Values estimated by a neural network for materials that may not exist.

* LiGeInSe3 (P2/m, #10): ML-DFT-HSE06 estimated band gap 1.03 eV
* RhSbSe4 (C2/m), at 300 K: ML-r²SCAN+rVV10 isotopically pure lattice thermal conductivity 17.0 W/(m K)
* GaAs/In0.1875Al0.8125As on GaP(001): ML-HSE06 + SOC (remark: this method failed a lab check) electron barrier from the first layer into the second -0.42 eV
* PaP2 (protactinium diphosphide) (P4/nmm, #129): ML-DFT-r2SCAN plasma frequency 4.06 eV
* Hf2IrGa2 (P4/mbm): ML-DFT-r2SCAN estimated band gap 0.00 eV
* CaAu2PbSeS3 (P1, #1): ML-r²SCAN+rVV10 formation energy -0.75 eV/atom
* Sc2Rh5SnB2 (P4/mbm, #127): ML-DFT-r2SCAN formation energy -0.87 eV/atom
* RbAgMg2Si4O10F2 (C2/m, #12): ML-DFT-PBEsol static dielectric constant 6.53
* rhombohedral Ga3PO7(11-20)/cubic GaAs(110): ML-r²SCAN+rVV10 with HSE06 band edges valence offset (film less substrate) -3.34 eV
* YSn2 (Cmcm, #63): ML-DFT-r2SCAN mean linear thermal expansion at 300 K 14.3 ppm/K
* CaInGe4Pd14 (P4/mmm, #123): ML-DFT-r2SCAN plasma frequency 3.15 eV
* C20H32CoN6O12 (P212121, #19): ML-DFT-r2SCAN shear modulus 9.1 GPa
* Rh2GeZr (P21/m, #11): ML-DFT-r2SCAN formation energy -0.89 eV/atom
* Cd(0001)–HfO2(101) (tetragonal zirconia type) interface: ML-r²SCAN+rVV10 (remark: this method failed a lab check) work of separation 0.51 J/m²
* Ta3Ag5 (Im-3m, #229): ML-DFT-r2SCAN bulk modulus 143 GPa
* amorphous Ge0.42Si0.21Te0.25S0.12: an ML model of a learned potential density 4.32 g/cm³